Formula  Space group  Case  Method  Remark  Result
ZrGeO₄ (001) [I4₁/a]/SrCaSi (100) [Pnma] heterojunction  -  -  ML-r2SCAN+rVV10 with HSE06 band edges  -  valence offset (film less substrate) -4.8 eV
Fm-3m CoSi2(110) on Fm-3m CaO(100), fit 2  -  -  ML-r2SCAN+rVV10  this method failed a lab check  work of separation 0.9 J/m²
BaInPS  R3m  -  ML-HSEsol  without LO-TO splitting  highest zone-center phonon frequency 322 cm⁻¹
Ba3Bi2Te  Cmcm  (150) surface  ML-RPBE  -  adsorption energy of O by RPBE -0.3 eV
amorphous As20Sb18Ti8Se54  -  -  ML-r2SCAN with HSE06's shift  a learned potential made the glass; this method failed a lab check  predicted Tauc gap 1.4 eV
KMnP₂O₇  P2₁  -  ML-HSE  -  predicted band gap 3.1 eV
CaZnSn₂As₄  I-4  Sb dopant on a Sn site (SbSn)  ML-r2SCAN+rVV10 with HSE06 band edges  further charges may be stable  transition level above valence band (+1/0) 0.8 eV
monolayer α-In2Se3 (tetrahedral In down) on TiS2  -  -  ML-r2SCAN+rVV10  -  unrelaxed work of separation 0.2 J/m²